Yes — the room-temperature ML-estimated second-order elastic constant C44 of Sr(HS)2 (P-3m1) is 11.5 GPa.

Yes — the room-temperature ML-estimated second-order elastic constant C44 of KCl0.68Br0.32 is 6.3 GPa.